Estimates, from a fitted model

For each compound: ML-estimated enthalpy of formation [eV per atom]; ML-estimated Debye temperature Θ_D [kelvins]; ML-estimated volume per atom [Å³ per atom]
TaB0.0405N0.7695O0.13: -1.2, 386, 11.42
AgAu5: 0.00, 174, 16.93
NaSF5: -2.1, 223, 14.86
GeI2O6F2: -1.1, 254, 14.67
Co3H10O16P2Te: -1.5, 440, 9.40
MnCo19: 0.01, 450, 11.31
Hf3F8: -3.4, 289, 14.19
GaTi: -0.48, 452, 15.97
TbNiIn: -0.55, 246, 20.2
MnSeBr6: -0.55, 135, 32.0
EuGa9Ir4: -0.54, 267, 16.68
EuOF (europium oxyfluoride): -3.8, 358, 13.79
MgPt2 (P63/mmc): -0.60, 264, 15.91
Nd10In8O27: -2.9, 405, 14.17
PtBr4 (platinum tetrabromide): -0.36, 126, 28.3
Co11NdV: -0.07, 366, 12.77
RbHg5Cl11 (#12): -1.0, 118, 28.2
EuBr3 (europium(III) bromide): -2.0, 149, 30.1
SnBMo: -0.23, 408, 14.41
Ca2Si3O8: -3.3, 730, 10.51
SnCaBr4: -1.5, 150, 32.3
Pr7Si2 (Cmmm): -0.44, 193, 29.7
HoH0.99O1.01: -2.6, 398, 12.24
TaClGa: -0.8, 227, 19.66